Neural-network predictions (not calculations)

Calculations on U<sub>3</sub>MnRb<sub>2</sub>O<sub>11</sub> in R-3c, #167 (at 300 K) with ML-r²SCAN+U yield a frequency below which heat is carried (50%) of 49.7 cm-1.
With ML-r²SCAN+rVV10, we obtain for CdGeBr<sub>4</sub> in C2, #5 (at 300 K) a frequency below which heat is carried (50%) of 23.3 cm-1.
Calculations on Ir<sub>2</sub>NiMg<sub>7</sub>Se<sub>12</sub> in R32, #155 (at 300 K) with ML-r²SCAN+U yield a frequency below which heat is carried (50%) of 39.8 cm-1.
Calculations on Li<sub>3</sub>GaMo<sub>2</sub>O<sub>14</sub>As<sub>2</sub> in P-1, #2 (at 300 K) with ML-DFT (r2SCAN) yield a frequency below which heat is carried (50%) of 60.8 cm-1.
Calculations on CdBa<sub>3</sub>O<sub>4</sub> in I4/mmm, #139 (at 300 K) with ML-r²SCAN+rVV10 yield a frequency below which heat is carried (50%) of 46.0 cm-1.
Calculations on TaBa<sub>3</sub>NaO<sub>6</sub> in R-3c, #167 (at 300 K) with ML-DFT (r2SCAN) yield a frequency below which heat is carried (50%) of 46.6 cm-1.
Calculations on Sn<sub>2</sub>TiCa<sub>2</sub>O<sub>8</sub> in C2/m, #12 (at 300 K) with ML-DFT (r2SCAN) yield a frequency below which heat is carried (50%) of 61.0 cm-1.
Calculations on VSrO<sub>3</sub>Cl in Pnma, #62 (at 300 K) with ML-DFT (r2SCAN) yield a frequency below which heat is carried (50%) of 102 cm-1.
Calculations on C<sub>11</sub>H<sub>16</sub>O<sub>3</sub> in C222<sub>1</sub>, #20 (at 300 K) with ML-DFT (r2SCAN) yield a frequency below which heat is carried (50%) of 47.0 cm-1.
With ML-DFT (r2SCAN), we obtain for Tb2Si2O7 in P-1 (at 300 K) a frequency below which heat is carried (50%) of 51.8 cm-1.
With ML-DFT (r2SCAN), we obtain for IrAsP in P2<sub>1</sub>, #4 (at 300 K) a frequency below which heat is carried (50%) of 72.6 cm-1.
With ML-DFT (r2SCAN), we obtain for Ba<sub>2</sub>SbAsPt<sub>2</sub>O<sub>12</sub> in P3, #143 (at 300 K) a frequency below which heat is carried (50%) of 55.1 cm-1.
With ML-r²SCAN+rVV10, we obtain for Y7Al2ZnCu7S18 in I41/amd (at 300 K) a frequency below which heat is carried (50%) of 33.1 cm-1.
With ML-r²SCAN+rVV10, we obtain for Li3BAs2 in C2/c (at 300 K) a frequency below which heat is carried (50%) of 41.8 cm-1.
Calculations on ZrTi<sub>3</sub>O<sub>8</sub> in P-1, #2 (at 300 K) with ML-DFT (r2SCAN) yield a frequency below which heat is carried (50%) of 83.3 cm-1.
With ML-DFT (r2SCAN), we obtain for Nd<sub>2</sub>GeO<sub>5</sub> in Cmc2<sub>1</sub>, #36 (at 300 K) a frequency below which heat is carried (50%) of 50.9 cm-1.
Calculations on the copper magnesium vanadium oxide CuMgV2O6 in C2 (at 300 K) with ML-DFT (r2SCAN) yield a frequency below which heat is carried (50%) of 61.0 cm-1.
Calculations on EuNaO<sub>2</sub> in Pnma, #62 (at 300 K) with ML-DFT (r2SCAN) yield a frequency below which heat is carried (50%) of 53.5 cm-1.
With ML-r²SCAN+U, we obtain for PtMgF<sub>6</sub> in R-3, #148 (at 300 K) a frequency below which heat is carried (50%) of 59.4 cm-1.
Calculations on Bi2SeS3 in P3m1 (at 300 K) with ML-r²SCAN+rVV10 yield a frequency below which heat is carried (50%) of 31.8 cm-1.
With ML-DFT (r2SCAN), we obtain for DyPS4 in I41/acd (at 300 K) a frequency below which heat is carried (50%) of 29.7 cm-1.
Calculations on Rb2SrCl4 in Immm (at 300 K) with ML-r²SCAN+U yield a frequency below which heat is carried (50%) of 35.1 cm-1.
Calculations on Fe<sub>2</sub>In<sub>6</sub>PtO<sub>8</sub> in Fm-3m, #225 (at 300 K) with ML-DFT (r2SCAN) yield a frequency below which heat is carried (50%) of 47.2 cm-1.
Calculations on Ca<sub>3</sub>Hf<sub>2</sub>Mg<sub>4</sub>Si<sub>3</sub>Au<sub>6</sub>S<sub>20</sub> in I222, #23 (at 300 K) with ML-r²SCAN+rVV10 yield a frequency below which heat is carried (50%) of 27.3 cm-1.